Estimates for ideal, clean interfaces

- Co(100) (Fm-3m)/PbBr2(101) (Pnma): ML-predicted r²SCAN+rVV10 (remark: this method failed a lab check: work of separation) work of separation 0.99 J/m²